Estimates for ideal, clean interfaces

Task: estimate the ML-r²SCAN+rVV10 result for β-YF3-type YF3(010) covered by Na(110) (remark: this method failed a lab check: a work of adhesion's change between two substrates).
Answer: reversible work per unit area to separate the interface into two free surfaces 0.42 J/m²

Q: What does ML-r²SCAN+rVV10 give for CrB(021) grown on TaO2(100)?
A: The work per unit area to separate the interface into two free surfaces is 3.02 J/m².

Task: estimate the ML-r²SCAN+rVV10 result for Zn(0001) grown on MgH2(101) (remark: this method failed a lab check: work of separation).
Answer: work per unit area to separate the interface into two free surfaces 0.79 J/m²

Task: estimate the ML-r²SCAN+rVV10 result for CaGeN2(110) grown on CaZn2P2(0001).
Answer: work per unit area to separate the interface into two free surfaces 1.15 J/m²

Task: estimate the ML-r²SCAN+rVV10 result for TiH2(101) grown on Mo2GaC(0001).
Answer: work per unit area to separate the interface into two free surfaces 4.33 J/m²

Task: estimate the ML-r²SCAN+rVV10 result for Ni3S2(10-11) grown on Ca3Ti2O7(100) (remark: this method failed a lab check: work of separation).
Answer: work per unit area to separate the interface into two free surfaces 1.14 J/m²

Task: estimate the ML-r²SCAN+rVV10 result for LaCrO3(001) grown on trigonal SiO2(10-11).
Answer: work per unit area to separate the interface into two free surfaces 2.95 J/m²

Q: What does ML-r²SCAN+rVV10 give for Cmc21 Rb2S3(110) on Fm-3m GeTe(111)?
A: The work per unit area to separate the interface into two free surfaces is 0.45 J/m².

Task: estimate the ML-r²SCAN+rVV10 result for Cu2GeTe3(010) grown on GeS(001) (remark: this method failed a lab check: work of separation).
Answer: work per unit area to separate the interface into two free surfaces 0.32 J/m²

Q: What does ML-r²SCAN+rVV10 give for CoGe2(111) grown on Ge(110) (remark: this method failed a lab check: work of separation)?
A: The work per unit area to separate the interface into two free surfaces is 1.71 J/m².

Task: estimate the ML-r²SCAN+rVV10 result for YScO3(110) grown on LaRhO3(110).
Answer: work per unit area to separate the interface into two free surfaces 2.05 J/m²

Q: What does ML-r²SCAN+rVV10 give for monoclinic MoO2(010) grown on Na2HgO2(110) (remark: this method failed a lab check: work of separation)?
A: The work per unit area to separate the interface into two free surfaces is 0.51 J/m².

Task: estimate the ML-r²SCAN+rVV10 result for TiSi2(010) (Cmcm) grown on CaO(100) (remark: this method failed a lab check: work of separation).
Answer: work per unit area to separate the interface into two free surfaces 2.33 J/m²

Task: estimate the ML-r²SCAN+rVV10 result for AlB2-type YSi2(11-20) grown on CrSb(10-10).
Answer: work per unit area to separate the interface into two free surfaces 1.27 J/m²

Task: estimate the ML-r²SCAN+rVV10 result for TaIr3(110) grown on V6Si5(011).
Answer: work per unit area to separate the interface into two free surfaces 4.89 J/m²

Task: estimate the ML-r²SCAN+rVV10 result for CoSi(100) grown on Nb3Si2(100).
Answer: work per unit area to separate the interface into two free surfaces 3.7 J/m²

Q: What does ML-r²SCAN+rVV10 give for Ge(100) grown on Ca2SnO4(010)?
A: The work per unit area to separate the interface into two free surfaces is 1.34 J/m².

Q: What does ML-r²SCAN+rVV10 give for LaMg2(111) grown on Be(0001)?
A: The work per unit area to separate the interface into two free surfaces is 2.49 J/m².

Task: estimate the ML-r²SCAN+rVV10 result for Pm-3m Pd3Sn(110) on P42/nmc Nb4O5(100).
Answer: work per unit area to separate the interface into two free surfaces 3.31 J/m²

Task: estimate the ML-r²SCAN+rVV10 result for ScAs(100) grown on ScB12(110).
Answer: work per unit area to separate the interface into two free surfaces 2.08 J/m²

Task: estimate the ML-r²SCAN+rVV10 result for P4/mmm CoPt(001) on F-43m GaN(110) (remark: this method failed a lab check: work of separation).
Answer: work per unit area to separate the interface into two free surfaces 2.63 J/m²

Q: What does ML-r²SCAN+rVV10 give for Pm-3m FeCo(110) on P63/mmc InGaO3(11-20) (remark: this method failed a lab check: work of separation)?
A: The work per unit area to separate the interface into two free surfaces is 2.04 J/m².

Q: What does ML-r²SCAN+rVV10 give for Fm-3m BaO(100) on R-3m NaLuS2(10-14)?
A: The work per unit area to separate the interface into two free surfaces is 1.23 J/m².

Q: What does ML-r²SCAN+rVV10 give for Th(100) grown on MnPt(001)?
A: The work per unit area to separate the interface into two free surfaces is 3.56 J/m².

Task: estimate the ML-r²SCAN+rVV10 result for ZnV2O6(001) grown on Bi2O2Se(103).
Answer: work per unit area to separate the interface into two free surfaces 0.66 J/m²

Task: estimate the ML-r²SCAN+rVV10 result for CuAl2(110) grown on BaNiF6(11-20) (remark: this method failed a lab check: work of separation).
Answer: work per unit area to separate the interface into two free surfaces 3.87 J/m²

Q: What does ML-r²SCAN+rVV10 give for PrMg2(100) grown on Ti2C(100)?
A: The work per unit area to separate the interface into two free surfaces is 2.4 J/m².

Task: estimate the ML-r²SCAN+rVV10 result for AlAs(110) grown on CaMg2As2(10-11).
Answer: work per unit area to separate the interface into two free surfaces 0.52 J/m²

Task: estimate the ML-r²SCAN+rVV10 result for bcc W(110) grown on Pa(101).
Answer: work per unit area to separate the interface into two free surfaces 4.74 J/m²

Q: What does ML-r²SCAN+rVV10 give for CuAu3(110) grown on V3B4(110)?
A: The work per unit area to separate the interface into two free surfaces is 3.12 J/m².

Task: estimate the ML-r²SCAN+rVV10 result for TiAl3(001) grown on Ta2N(0001).
Answer: work per unit area to separate the interface into two free surfaces 4.81 J/m²

Q: What does ML-r²SCAN+rVV10 give for I41/amd TaBO4(110) on R-3m B6O(10-11)?
A: The work per unit area to separate the interface into two free surfaces is 3.2 J/m².